Neural-network predictions for real and hypothetical materials.

Compound  Method  Remark  Schottky barrier Φ<sub>n</sub> [eV]
ZrSiSe/single-layer phosphorene junction  ML-r2SCAN+rVV10 with HSE06 band edges  this method failed a lab check  0.95